# ML estimates for known or invented materials

Compound, Symmetry, Functional, G-modulus [GPa]
HfOGe, Cmcm, ML-r2SCAN meta-GGA, 72